aluminum containing dissolved barium at 750 kelvin was studied in ML-r²SCAN, where its free energy of segregation to grain boundaries equals -2.21 eV.

Within ML-r²SCAN, MnCoSi3 (Pbcn) is found to have an electron effective mass of 2.35 m_e.

Within ML-r2SCAN+rVV10, the (001) surface of Sr5InSb2As3 (Cc) is found to have a surface energy of 0.70 J/m2.

Within ML-r2SCAN+rVV10, a-In2O3-HfO2 (molar ratio 38.9:61.1) (remark: a learned potential made the glass) is found to have a density of 8.05 g/cm³.

Within ML-r²SCAN, orthorhombic Nb5Al3CdFe3Ag4 (Pmma, No. 51) is found to have a resistivity at 300 K of 55 μΩ cm.

Within ML-r²SCAN, monoclinic intermetallic Hf3Zr3Cu4Au4 (Cm, No. 8) is found to have a formation energy of -0.38 eV/atom.

dinitrogen pentoxide on top of indium phosphide was studied in ML-r2SCAN with hybrid band edges (remark: a learned potential made the glass; this method failed a lab check), where its electron barrier equals 3.01 eV.

Within ML-r2SCANh, triclinic Ca24TiGe7O40 (P-1, No. 2) is found to have a formation energy of -2.92 eV/atom.

orthorhombic rubidium scandium titanium nitride RbScTi2N3 (Pnnm, No. 58) was studied in ML-r²SCAN, where its shear modulus equals 56 GPa.

trigonal barium strontium calcium oxide Ba3Sr8CaO12 (P-3m1, No. 164) was studied in ML-r²SCAN, where its shear modulus equals 52 GPa.

tetragonal barium indium tin selenide Ba4In4SnSe12 (P-421c, No. 114) was studied in ML-r²SCAN, where its electronic permittivity by r2SCAN equals 6.03.

Within ML-r²SCAN, monoclinic strontium aluminum fluoride Sr2AlF8 (C2/m, No. 12) (remark: without LO-TO splitting) is found to have a highest zone-center phonon of 619 cm-1.

LaIBrF (R3m) was studied in ML-r2SCAN and r2SCAN+rVV10, where its static dielectric constant equals 9.0.

Within ML-HSE, O-site N in monoclinic Na2CdSi2O6 (C2/m, No. 12) (remark: further charges may be stable) is found to have a transition level above valence band (0/-1) of 2.35 eV.

Within ML-r2SCAN+rVV10 with HSE06 band edges, R-3m RbNdSe2(10-14)/Pm-3m strontium titanate (100) (remark: 4f levels left out) is found to have a valence offset (film less substrate) of 2.20 eV.

tantalum containing dissolved lithium at 750 kelvin was studied in ML-r²SCAN, where its free energy of segregation to grain boundaries equals -0.89 eV.